* Zr2Ni2Pd (space group Immm): ML-r2SCAN meta-GGA estimated band gap 0.00 eV
* Mg4GaO (space group Cmcm): ML-r2SCAN+rVV10 estimated band gap 0.00 eV
* BaMn2Ga2Fe4Rh4 (space group I4/mmm): ML-r2SCAN meta-GGA estimated band gap 0.00 eV
* ordered Na2Zr0.5Ti0.5SnSe5 (space group C2/m): ML-r2SCAN meta-GGA estimated band gap 0.66 eV
* Sc3SiB5 (space group P-62m): ML-r2SCAN+rVV10 estimated band gap 0.00 eV
* Ni5ZnSn4 (space group P4/mmm): ML-r2SCAN meta-GGA estimated band gap 0.00 eV
* RbGdZnTe3 (space group Cmcm): ML-r2SCAN+rVV10 estimated band gap 1.72 eV
* Cs4K3CuF8 (space group R-3m): ML-r2SCAN meta-GGA estimated band gap 2.67 eV